{"compound": "TiAl(001)/MoSe2(0001)", "method": "ML-r2SCAN+rVV10", "remark": "this method failed a lab check", "work of separation per unit area [J/m2]": 2.0}
{"compound": "BL CaHBr", "method": "ML-r2SCAN+rVV10", "remark": "this method failed a lab check", "separation energy per unit area [J/m2]": 0.28}